Surrogate-model predictions

Formula	Symmetry	Case	Theory	Remark	Result
sapphire (aluminum(III) oxide)	-	Ti–Cr complex (Ti_Al–Cr_i)	estimated HSE06	shallow levels aren't counted	(+1/0) thermodynamic transition level above the valence band edge 4.99 eV
ZnSe	-	As replacing Zn next to B replacing Zn	surrogate HSE06	shallow levels aren't counted	(+1/0) thermodynamic transition level above the valence band edge 1.3 eV
beta-trisilicon tetranitride	P6_3/m	N–Nb complex (NSi–NbSi)	ML-estimated HSE06	-	E_bind (neutral pair from neutral constituents, positive = bound) 2.64 eV
cubic calcium difluoride	-	Si–Si complex (SiCa–SiF)	ML-predicted HSE06	shallow levels aren't counted	(+2/+1) thermodynamic transition level above the valence band edge 3.93 eV
4H-carborundum	-	Si-vacancy-assisted migration of Si-site Ni, net charge 0	estimated r2SCAN	-	migration barrier 4.01 eV
2H-MoS2	P63/mmc	Si on Mo's site next to interstitial Cu	ML-estimated HSE06	-	E_bind (Si_Mo^-2 + Cu_i^+1 -> (Si_Mo–Cu_i)^-1, positive = bound) 1.53 eV
monoclinic ZrO2	P21/c	Si on Zr's site next to interstitial Li	ML-estimated HSE06	-	E_bind (E_F at the CBM, positive = bound) 1.01 eV
ceria (CeO2)	Fm-3m	Y on Ce's site next to interstitial C	ML-HSE06	shallow levels aren't counted	(+3/+1) thermodynamic transition level below the conduction band edge 1.01 eV
monoclinic hafnium(IV) oxide	-	vacancy–Cu complex (Va_Hf–Cu_i)	ML-predicted HSE06	-	E_bind (Va_Hf^-4 + Cu_i^+1 -> (Va_Hf–Cu_i)^-3, positive = bound) 3.21 eV
hexagonal La2O3	P-3m1	interstitial K next to interstitial N	ML-estimated HSE06	shallow levels aren't counted	(0/-2) thermodynamic transition level above the valence band edge 5.19 eV
cuprite (red copper oxide)	-	F–Mn complex (FO–MnCu)	ML-HSE06	-	E_bind (neutral pair from neutral constituents, positive = bound) 1.38 eV
monoclinic gallium sesquioxide	-	As–Zr complex (AsO–ZrGa)	surrogate HSE06	-	E_bind (E_F at midgap, positive = bound) -0.51 eV
C54 titanium disilicide	-	Ti-vacancy-assisted migration of Ti-site Y	estimated r2SCAN	-	migration barrier 4.04 eV
wurtzite AlN	P63mc	Ca on Al's site next to Ta on Al's site	ML-predicted HSE06	shallow levels aren't counted	acceptor ionization energy (0/-1) 4.88 eV
rhombohedral yttrium oxide fluoride	-	Sr hopping between interstitial positions, doubly positive	surrogate r2SCAN	-	migration barrier 1.97 eV
wurtzite beryllium monoxide	P6_3mc	Fe–In complex (FeBe–InBe)	estimated HSE06	-	E_bind (neutral pair from neutral constituents, positive = bound) 1.23 eV